{"compound": "RbHfSnPbO4F", "space_group": "P21/c", "method": "ML-r²SCAN", "static dielectric constant": 16}
{"compound": "LaAgIrO6", "space_group": "P312", "method": "ML-r2SCAN+U and HSE06", "static dielectric constant": 23}
{"compound": "Ac2Lu4O3F12", "space_group": "P-1", "method": "ML-r2SCAN and HSE06", "static dielectric constant": 12}
{"compound": "PtGeS4", "space_group": "C2/m", "method": "ML-r2SCAN and r2SCAN+rVV10", "static dielectric constant": 14}
{"compound": "Mn3ClF5", "space_group": "Cm", "method": "ML-r2SCAN and HSE06", "static dielectric constant": 9}
{"compound": "KNaLiCr2AgO8", "space_group": "P-1", "method": "ML-r2SCAN+U and HSE06", "static dielectric constant": 8}
{"compound": "Ga15Sn8TaO32", "space_group": "P1", "method": "ML-r²SCAN", "static dielectric constant": 14}
{"compound": "CaMgFe2O5", "space_group": "Cmcm", "method": "ML-r2SCAN+U, with HSE06's ε∞", "static dielectric constant": 24}
{"compound": "K2Mo3O10", "space_group": "C2/c", "method": "ML-r2SCANh", "static dielectric constant": 8}
{"compound": "SrMgGe3O8", "space_group": "Cc", "method": "ML-r2SCAN and HSE06", "static dielectric constant": 9}
{"compound": "Na12Mn3Co3Br26", "space_group": "Cc", "method": "ML-r2SCAN+U and HSE06", "static dielectric constant": 7}
{"compound": "C6H6IKO4S", "space_group": "P21/c", "method": "ML-r2SCAN and r2SCAN+rVV10", "static dielectric constant": 4.4}
{"compound": "Zn2TiO4", "space_group": "Imma", "method": "ML-r2SCANh", "static dielectric constant": 49}
{"compound": "CaBe6Al4SiP10", "space_group": "P-1", "method": "ML-r2SCANh", "static dielectric constant": 12}
{"compound": "Cs2KVF6", "space_group": "R-3m", "method": "ML-r2SCAN+U and HSE06", "static dielectric constant": 7}
{"compound": "Ag2CrS2F", "space_group": "P-3m1", "method": "ML-r2SCAN and PBEsol+U", "static dielectric constant": 24}
{"compound": "GdMn2O5", "space_group": "Pbam", "method": "ML-r2SCANh", "static dielectric constant": 14}
{"compound": "PtSnSe", "space_group": "P213", "method": "ML-r2SCAN and HSE06", "static dielectric constant": 26}
{"compound": "YbBr3", "space_group": "R-3", "method": "ML-r2SCAN and r2SCAN+rVV10", "static dielectric constant": 7}
{"compound": "BaInTaO5", "space_group": "C2/c", "method": "ML-r²SCAN", "static dielectric constant": 24}
{"compound": "NdHo3S6", "space_group": "P21/m", "method": "ML-r2SCAN and r2SCAN+rVV10", "static dielectric constant": 15}
{"compound": "CaCoFeF6", "space_group": "P42nm", "method": "ML-r2SCAN+U and HSE06", "static dielectric constant": 7}
{"compound": "åkermanite-type Sr2CoSi2O7", "method": "ML-r2SCAN+U and HSE06", "static dielectric constant": 8}
{"compound": "BaMn2AsP", "space_group": "I4mm", "method": "ML-r2SCANh", "static dielectric constant": 19}
{"compound": "Zn3Zr2TiO9", "space_group": "Cm", "method": "ML-r²SCAN", "static dielectric constant": 28}
{"compound": "FrK2MgPdF7", "space_group": "P21", "method": "ML-r²SCAN", "static dielectric constant": 7}
{"compound": "V2BrClF4", "space_group": "P2/m", "method": "ML-r2SCAN+U and HSE06", "static dielectric constant": 6.4}
{"compound": "Zn4SeO3", "space_group": "Pmn21", "method": "ML-HSEsol", "static dielectric constant": 9}
{"compound": "Zn3MoO6", "space_group": "R3", "method": "ML-r2SCANh", "static dielectric constant": 30}
{"compound": "Nb2O5", "space_group": "P63/m", "method": "ML-r2SCAN and r2SCAN+rVV10", "static dielectric constant": 19}
{"compound": "HoOCl", "space_group": "P41212", "method": "ML-HSE", "static dielectric constant": 11}
{"compound": "Cu2ZnSnS4", "space_group": "I-4", "method": "ML-r2SCANh", "static dielectric constant": 10}